Machine-learning estimates for real and hypothetical materials (not first-principles results).

ML-r²SCAN+rVV10 with HSE06 band edges gives Ir(001) on La2SiO5(100) (X1 oxyorthosilicate structure) an electron injection barrier of 3.29 eV.